Compound  Space group  System  Theory  Remark  Result
Fe$_7$Mn$_6$Mg$_3$Sr$_{18}$Ba$_3$  P31m  -  ML-HSE06  -  estimated energy band gap 0.00 eV
MgLi$_2$SiSe$_4$  Pmn2$_1$  -  ML-r2SCAN  -  electronic dielectric permittivity ε$_{el}$ (r2SCAN meta-GGA) 4.49
amorphous Ge28Sn3S69  -  -  ML-r²SCAN+rVV10  a learned potential made the glass  Young's modulus 14.2 GPa
Hf5Ag4Te2O8  C2/m  -  ML-r2SCAN  -  plasma frequency 3.00 eV
Cu2RhO2F  P-1  -  ML-r²SCAN+U  -  enthalpy of formation -0.92 eV/atom
Gd2Zr2O7  C2/m  Al on Zr's site  ML-r²SCAN with HSE06 band edges  further charges may be stable  acceptor ionization energy (0/−) 1.22 eV
amorphous Si$_{0.47}$Zr$_{0.42}$P$_{0.11}$O$_x$N$_y$ (N/(N+O) = 0.28)  -  -  ML-r2SCAN  a learned potential made the glass  dielectric constant κ (static) 11.9
amorphous Al46B34Sr20 oxynitride with 54% N  -  -  ML-r²SCAN+rVV10  a learned potential made the glass  formation energy per atom (E$_{form}$) -2.04 eV/atom
Sb(0001) (R$\bar{3}$m)/MoTe$_2$(0001) (P6$_3$/mmc) interface  -  -  ML-r²SCAN+rVV10 with HSE06 band edges  this method failed a lab check  electron Schottky barrier 0.33 eV
LaZn2AuSi  P4/nmm  -  ML-r2SCAN  -  shear elastic modulus 50 GPa
Ba4Tm6C6Cl4O25  R-3c  temperature: 300  ML-r2SCAN  -  isotope-pure κ$_{ph}$ at T = 300 K, averaged over directions (BTE, r2SCAN) 1.05 W/m·K
CuYSrSe$_3$  Cmcm  -  ML-r²SCAN and r²SCAN+rVV10  -  total (electronic + ionic) dielectric constant 14.6
Sn$_6$La$_6$Te$_2$Se$_{13}$  R3m  -  ML-r²SCAN+rVV10  -  estimated energy band gap 0.94 eV
ZrO$_2$ with a WZr overlayer  -  -  ML-r2SCAN  a learned potential made the glass; this method failed a lab check  WF_eff 3.73 eV
Bi$_3$In$_{12}$Sb  P4/mmm  -  ML-r2SCAN  -  bulk modulus B 41.0 GPa
KSc2F7  R-3m  -  ML-r2SCAN  -  bulk modulus B 66 GPa